As1 Ba2 Ca2 H2 P1 (P2_1/m) was studied in ML-r²SCAN+rVV10, where its cohesive energy equals 3.6 eV atom⁻¹.